Formula	Space group	Functional	Bulk elastic modulus [GPa]
K4UTlHgPb2S8	P1	ML-r2SCAN	25.8
Mo$_2$ErRbO$_8$	Pbcn	ML-r2SCAN	35.0
Ag$_2$Ta	P6/mmm	ML-r2SCAN	156
NiBiO$_4$	Pc	ML-r2SCAN	138